# Estimates from a network trained on simulations for known or invented materials (not calculations)

[ML-r2SCAN] Sr6Y2CuP8Au7 (P4mm, no. 99): shear elastic modulus = 37.1 GPa
[ML-r2SCAN] Co4Tc3Ge (Cm, no. 8): Drude plasma frequency = 2.53 eV
[ML-r2SCAN] Sr8Sb2Sn (C2/m): shear elastic modulus = 13.2 GPa
[an ML model of the study of a defect (r²SCAN+rVV10, against HSE06's band edges)] BiOS (I4/mmm), interstitial H (remark: further charges may be stable): defect formation enthalpy at mid-gap EF under the growth conditions most favourable to the defect = 1.17 eV
[ML-r2SCAN] amorphous lanthanum silicon aluminum oxide (La0.54Si0.3Al0.16O1.65) (remark: a learned potential made the glass): low-frequency dielectric constant = 15.9
[an ML model of the study of adsorption in HSE06 (starting from r²SCAN's structures)] C7H6ClNO3S(11-1) surface (P21/c, no. 14): OH adsorption energy (HSE06) = 1.59 eV
[ML-r²SCAN+U and HSE06] V2Ca3O3S4 (P63, no. 173): low-frequency dielectric constant = 14.2
[ML-HSE06] HfIn4Bi3AuO14 (P-1): high-frequency dielectric constant = 5.03